Estimates, from a fitted model

Each compound, then its ML-estimated bandgap [electronvolts]
Tl$_{2}$InGaTe$_{3.92}$Ge$_{0.08}$ is 0.88
Pb2Mo0.97W0.03O5 is 4.13
Ag$_{3}$MoClO$_{4}$ is 2.90
Lu$_{2}$Hf$_{2}$Se$_{2}$O$_{5}$ is 2.62
SbMn$_{0.03}$Te$_{0.97}$Os is 0.30
Hg$_{0.3}$Zn$_{0.7}$Te is 1.15
Dy$_{1.96}$Gd$_{0.04}$S$_{3}$ is 2.70
F$_{13}$MnSc$_{3}$Sr is 6.07
Na$_{3}$Li$_{3}$Tm$_{2}$Mg$_{3}$S$_{9}$ is 3.55
BaPt(BrO$_{3}$)$_{4}$ is 2.62
ZrF$_{0.04}$Cl$_{2.96}$ is 1.42
MgH$_{1.75}$F$_{0.25}$ is 4.93
Fe$_{0.7}$Ir$_{0.3}$O$_{2}$ is 0.73
Cu$_{1.81}$Ag$_{0.19}$ZnSnSe$_{4}$ is 1.00
CaCrTiO$_{6}$ (P-31c, No. 163) is 2.16
EuAs0.3P0.7O4 is 3.29
Fe$_{2}$GeS$_{4}$ is 1.01
Ag$_{0.04}$Hg$_{0.96}$I$_{2}$ is 2.36
Ag0.8Li0.2PrSe2 is 1.67
POF is 6.62
SnTeO$_{4}$ is 3.98
CsI$_{0.675}$Tl$_{0.225}$Cl$_{3}$ is 2.43
NiGeO$_{3}$ is 3.77
Cl1.6I2.4Ge is 3.04
CsLu$_{1.9}$Cr$_{0.1}$Cu$_{3}$Se$_{5}$ is 1.36
Nd$_{7}$Se$_{6}$Br$_{9}$ (P2/c, No. 13) is 2.63
Li$_{4.6}$Cr$_{0.4}$TeO$_{6}$ is 2.86
Nb$_{6}$VBi$_{3}$O$_{25}$ is 2.69
Rb$_{3}$TeI$_{3}$Br$_{4}$ is 1.79
Ba$_{0.85}$Mg$_{2}$Cd$_{0.15}$As$_{2}$ (P-3m1, No. 164) is 1.48
KBa$_{1.8}$Pb$_{0.2}$Br$_{5}$ is 4.56
TlPO$_{3}$NbH$_{3}$ (P6$_{3}$, No. 173) is 2.73